Surrogate-model predictions

ML-predicted HSE06 run on wurtzite GaN, complex of F at a N site and a Ga interstitial finished: fixed-charge binding energy (q = +5) = -2.47 eV